ML-r2SCAN+rVV10 with HSE06 band edges gives Cmcm NaAlF4(010) on I-42d AgGaS2(103) a valence offset (film less substrate) of -3.60 eV. ML-r2SCAN+rVV10 predicts that Ca₁₆H₁₄F₂Cu₂N₂O₂ in P2₁/c, no. 14 has a predicted band gap of 0.54 eV.